# Surrogate-model predictions for possibly hypothetical materials (not calculations)

With ML-r2SCAN+rVV10, we obtain for Zn2AuSbO6 (Ibca) an ωLO,max at Γ of 749 cm^-1.

With ML-r2SCAN+rVV10, we obtain for Er(OH)2Br (P21/m) an ωLO,max at Γ of 3778 cm^-1.

With ML-r2SCAN, we obtain for SrMgP2O7 (C2/c) an ωLO,max at Γ of 1235 cm^-1.

With ML-r2SCAN, we obtain for LiC2O3N2H3 (C2/c) an ωLO,max at Γ of 3604 cm^-1.